# Predictions of a model fitted to DFT for real and hypothetical materials

Nb$_5$Se$_2$S$_2$ (Pmc2$_1$) by ML-r2SCAN => predicted band gap 0.0 eV
KY2Ge2 (I4/mmm), (110) surface by ML-r2SCAN => specific surface energy 0.6 J m⁻²
Ba$_3$Zn$_5$In$_2$O$_{11}$ (F-43m) by ML-r2SCAN (remark: without LO-TO splitting) => highest optical phonon frequency at Γ 642 1/cm
MnMgSi (P4/nmm), neutral magnesium vacancy, under magnesium-rich conditions by ML-r2SCAN => defect formation enthalpy ΔH$_f$ 1.6 eV
In$_3$Te$_2$AsS$_4$ (100) surface (Pbcn) by ML-r2SCAN+rVV10 => ionization energy 5.8 eV
LiGeRhO$_4$ (P2$_1$/m) by ML-r2SCAN => bulk elastic modulus 114 GPa
R-3c Ga2O3(10-11) on Pnnm In4Te3(010) by ML-r2SCAN+rVV10 (remark: this method failed a lab check) => interfacial work of separation 0.6 J m⁻²
a-Si$_{0.54}$Al$_{0.38}$Sr$_{0.08}$O$_{1.58}$N$_{0.1}$ by ML-r2SCAN (remark: a learned potential made the glass) => energy of formation -2.9 eV/atom
Sb (R-3m), dilute limit of Pd doping by ML-r2SCAN+rVV10 => E$_{sol}$ relative to the pure solute element 0.1 eV
Cu5S4 (P63/mmc) by ML-r2SCAN => shear modulus G 24 GPa
La2InPb (Fm-3m), (331) surface by ML-r2SCAN => electron work function 3.2 eV
AcSn$_3$ (Pm-3m) by ML-LDA => formation energy -0.6 eV/atom